Machine-learning estimates, not calculations

When a complex of a Cd_Hf substitution and an yttrium atom occupying a hafnium site in monoclinic HfO2 [P21/c] is calculated with estimated HSE06 (remark: shallow levels aren't counted), the transition level above valence band (0/-1) is 0.8 eV. We ran surrogate HSE06 on As replacing a N atom next to a Be interstitial in wurtzite AlN [P63mc] (remark: shallow levels aren't counted) and found that its (+2/0) level measured from the valence band maximum is 3.79 eV.